Please note that all values here are machine-learned estimates of the indicated method's results, not actual calculations or measurements. Some random noise has been added.

Note on one Nb atom in an interstitial position sitting between the Gd (hcp) film and the Si(001) surface (remark: an idealized interface): dopant segregation energy with ML-r2SCAN is -1.8 eV.
With the ML-r2SCAN+rVV10 functional, the relaxed work of adhesion for Ag(001)/Ta-ended Ta2AlC(0001) (211 MAX structure) with 9.2 atoms/nm² of N between film and substrate (remark: this method has passed no lab check, and failed one on pairs that react) works out to 1.4 J/m².
Method: ML-HSE06; property: neutral-state binding energy; structure: Ag at a site normally held by Hf with one Nb atom in an interstitial position as its nearest neighbour in HfO2 (P21/c); value: 7.44 eV.
For a system consisting of vanadium at a site normally held by Ge immediately neighbouring a single Cr interstitial in germanium, the ML-HSE06 binding energy (drop in energy from two distant neutral defects to one neutral pair) is 2.09 eV.
According to ML-HSE06, the binding energy (cost of moving the two defects far apart, all species neutral) for interstitial Pd and an interstitial Ta atom side by side in orthorhombic Si2N2O equals 1.7 eV.
For a system consisting of the first-neighbour pair formed by the V_W defect and Cd substituting for W in bulk 2H-WSe2, the ML-HSE06 pair binding energy (neutral charge states, negative if unbound) is 0.4 eV.
The pairing energy (isolated neutral defects minus neutral pair, positive if bound) for a pair of adjacent defects in SiGe, ordered as zinc blende (the real alloy is random) comprising the Re-on-Si substitution and the Pd interstitial, according to ML-HSE06, is 1.21 eV.
When Co(0001)/rhombohedral oxyfluoride-type YOF(0001) with an amount of F equivalent to 0.57 ML between film and substrate (remark: not checked against measurements) is treated with ML-r2SCAN, the interfacial work of separation is 0.3 J/m2.
The binding energy (energy released when two neutral defects form a neutral pair) obtained with ML-HSE06 for a pair of adjacent defects in Si comprising Nb on a host lattice site and a single Hf interstitial is 2.2 eV.
For one Zn atom in an interstitial position next to an interstitial W atom in Al2O3 (R-3c), the ML-HSE06 pair binding energy (energy of the isolated neutral defects minus that of the neutral pair) is -0.4 eV.
Entry for interstitial Mn next to interstitial Mo in GaN (remark: all defects neutral): ML-HSE06 defect-pair binding energy = 1.75 eV.
For the relaxed work of separation (cost per unit area of detaching the film, with the impurity on the more favourable face) for Ag(111) deposited over 3.5 atoms of Ti per square nanometre on B-ended TaB2(0001) (aluminium diboride structure) (remark: this method has passed no lab check, and failed one on pairs that react), the ML-r2SCAN+rVV10 value is 2.83 J/m².
According to ML-HSE06, the binding energy (separated minus paired, all defects neutral) for the defect formed when the Be vacancy captures the C_i defect in wurtzite BeO equals 9.1 eV.
With ML-r2SCAN+rVV10, the separation energy per unit area (after relaxation, impurity kept on the side that minimizes the energy) for the Ag(001)/tungsten carbide-type TaN(10-10) interface after the addition of an amount of H equivalent to 0.55 ML (remark: this method has passed no lab check, and failed one on pairs that react) is about 1.0 J/m2.
